Surrogate-model predictions for materials that may not exist (not simulated directly).

(211)-oriented ordered In0.875Ga0.125P surface [F-43m]
functional: ML-r2SCAN+rVV10
estimated gap at face: 0.92 eV

(010)-oriented ordered CaTe0.2Se0.8 surface [Immm]
functional: ML-r2SCAN+rVV10
estimated gap at face: 1.94 eV

(121)-oriented Sr4HfN4 surface [P-1]
functional: ML-DFT (r2SCAN)
estimated gap at face: 0.41 eV

(100)-oriented Rb2Ag(SThN)3 surface [P21/c]
functional: ML-DFT (r2SCAN)
estimated gap at face: 1.94 eV

(110)-oriented orthorhombic BaNb2O6 surface [C2221]
functional: ML-DFT (r2SCAN)
estimated gap at face: 3.05 eV

(301)-oriented CuRhGeS4 surface [Imma]
functional: ML-DFT (r2SCAN)
estimated gap at face: 0.08 eV

(100)-oriented La2OSe2 surface [P21/c]
functional: ML-DFT (r2SCAN)
estimated gap at face: 2.31 eV

(101)-oriented Bi3AsS3 surface [P21/m]
functional: ML-r2SCAN+rVV10
estimated gap at face: 0.49 eV

(21-30)-oriented Na2GeSO6 surface [P-31c]
functional: ML-DFT (r2SCAN)
estimated gap at face: 3.76 eV

(11-1)-oriented Ca2TiTcO6 surface [P21/c]
functional: ML-DFT (r2SCAN)
estimated gap at face: 0.94 eV

(001)-oriented ordered Ba0.5Sr0.5LuScS4 surface [P21]
functional: ML-r2SCAN+rVV10
estimated gap at face: 1.91 eV

(100)-oriented Ba4Sb2O surface [I4/mmm]
functional: ML-r2SCAN+rVV10
estimated gap at face: 0.54 eV

(010)-oriented CaSn2O3 surface [Pcca]
functional: ML-r2SCAN+rVV10
estimated gap at face: 2.02 eV

CsNaPrNbO5 [P4/nmm], (100) surface
functional: ML-DFT (r2SCAN)
remark: 4f levels left out
estimated gap at face: 3.31 eV

(011)-oriented Ca4SO7 surface [Amm2]
functional: ML-DFT (r2SCAN)
estimated gap at face: 3.39 eV

(110)-oriented SrP2O6 surface [P21/c]
functional: ML-DFT (r2SCAN)
estimated gap at face: 5.10 eV